# Approximate values from a learned model for possibly hypothetical materials (not first-principles results)

ML-r²SCAN on a learned potential's paths run on PtN in F-43m, N migration by the vacancy mechanism, path: the easiest finished: E_mig = 1.74 eV
ML-r²SCAN with HSE06 band edges run on monoclinic LaPO4, N_O, in the growth regime where the defect forms most readily (remark: further charges may be stable) finished: defect formation energy at mid-gap = 0.97 eV
ML-r²SCAN+rVV10 run on ordered Ga0.875Al0.125Sb in F-43m, Al–Ga exchange defect, charge: 0 finished: formation energy of a close antisite pair = -0.04 eV
ML-DFT-r2SCAN run on Ni16La2Li in R3m finished: enthalpy of formation = -0.12 eV per atom
ML-r²SCAN+rVV10 run on NiSi2 (111)/monolayer Bi2Se3 finished: unrelaxed separation energy per unit area = 0.48 J/m²
ML-r²SCAN+rVV10 run on monolayer MoTe2 on Ga(010) finished: unrelaxed separation energy per unit area = 0.64 J/m²
an ML model of a dielectric-dependent hybrid+SOC run on interface of β-(Al0.75Ga0.25)2O3 with β-Al0.5In0.25Ga1.25O3 (substrate: β-Al1.5Ga0.5O3(−201)) (remark: this method failed a lab check) finished: VBM of β-Al1.5Ga0.5O3 relative to β-Al0.5In0.25Ga1.25O3 = -0.62 eV
ML-r²SCAN with HSE06 band edges run on Sc3FeC4 on diamond(110) (remark: this method failed a lab check) finished: Schottky barrier height for electrons = 4.30 eV
ML-DFT-r2SCAN run on Ga3Ge2P8Au in P3 finished: bulk elastic modulus = 83 GPa
ML-r²SCAN+rVV10 run on PtY3Te in P21/m, (30-1) facet finished: γ_surf = 0.97 J/m²
ML-r²SCAN+rVV10 run on monolayer α-In2Se3 (octahedral In down) on Zr(0001) finished: unrelaxed separation energy per unit area = 6.28 J/m²
ML-DFT-r2SCAN run on crystalline IrTa/a-HfSiO4 (remark: a learned potential made the glass) finished: unrelaxed interfacial separation energy per unit area = 2.54 J/m²
ML-DFT-r2SCAN run on BaSi2O2As2 in Cc, (010) facet, from the bulk band edges finished: ionization potential (IP) = 4.75 eV
ML-r²SCAN with HSE06's shift run on melt-quenched amorphous lanthanum aluminum oxynitride (Al/(La+Al) = 0.39, N/(N+O) = 0.2) (remark: a learned potential made the glass; this method failed a lab check) finished: estimated E_Tauc = 3.74 eV
ML-r²SCAN with HSE06's shift run on melt-quenched amorphous In0.28Sb0.59Se0.13 (remark: a learned potential made the glass; this method failed a lab check) finished: estimated E_Tauc = 0.27 eV
ML-DFT-r2SCAN run on HfTiMoCu in F-43m finished: electrical resistivity at 300 K = 28.5 uOhm cm
ML-r²SCAN+rVV10 run on Ca3Li2Ge2Te4Se2 in R-3m (remark: without LO-TO splitting) finished: maximum zone-center phonon frequency (no LO-TO splitting) = 333 cm-1
ML-r²SCAN+rVV10 run on melt-quenched amorphous Ge0.1Te0.26Se0.64 (remark: a learned potential made the glass) finished: volumetric mass density = 4.69 g/cm^3
ML-DFT-r2SCAN run on Ca4GeO5 in P21/c finished: enthalpy of formation = -2.83 eV per atom
ML-r²SCAN+rVV10 run on Ga2MgSe4 in Pnnm finished: estimated VBM–CBM gap = 1.80 eV
ML-r²SCAN+rVV10 run on melt-quenched amorphous Si0.64La0.36O1.82 (remark: a learned potential made the glass) finished: Young modulus = 72 GPa
ML-r²SCAN+rVV10 with HSE06 band edges run on NiAl (110)/SnSe2 (0001) contact (remark: this method failed a lab check) finished: Schottky barrier height for electrons = 0.24 eV
ML-r²SCAN+rVV10 with HSE06 band edges run on Pmmn Ag3Sn(100) on I-42d CuGaTe2(110) (remark: this method failed a lab check) finished: Schottky barrier height for electrons = 0.78 eV
ML-DFT-r2SCAN run on CuYSrSeS2 in Cmcm finished: electron effective mass = 0.72 m₀
ML-DFT-r2SCAN run on SCu6P2 in P4/mmm, (001) facet finished: meta-GGA (r2SCAN) adsorption energy for *O = 1.19 eV
ML-r²SCAN+rVV10 run on GaHg3F6 in R-3m finished: electron effective mass = 0.58 m₀
ML-HSE06+SOC run on interface of Zn0.9375Mg0.0625S0.25Te0.75 with In0.5625Al0.3125Ga0.125P (substrate: GaAs(110)) (remark: this method failed a lab check) finished: VBM of Zn0.9375Mg0.0625S0.25Te0.75 relative to In0.5625Al0.3125Ga0.125P = 0.57 eV
ML-DFT-r2SCAN run on Zr2TiCa3N6 in C2/m, (100) facet, from the bulk band edges finished: ionization potential (IP) = 3.27 eV
ML-r²SCAN+rVV10 with HSE06 band edges run on C2/c SrGeO3(11-1) on Cm ScAl3N4(010) [wurtzite (11-20)] finished: VBM of SrGeO3 relative to ScAl3N4 = -1.89 eV
ML-DFT-r2SCAN run on Ta2CaO6 in Pmma, (201) facet, from the bulk band edges finished: ionization potential (IP) = 6.86 eV
ML-r²SCAN+rVV10 with HSE06 band edges run on V (110) deposited on rock salt-structured LiCl (001) finished: Schottky barrier height for electrons = 2.76 eV
ML-DFT-r2SCAN run on BaPb on amorphous Al2O3 with 7 O/nm² between them (remark: a learned potential made the glass) finished: unrelaxed interfacial separation energy per unit area = 2.37 J/m²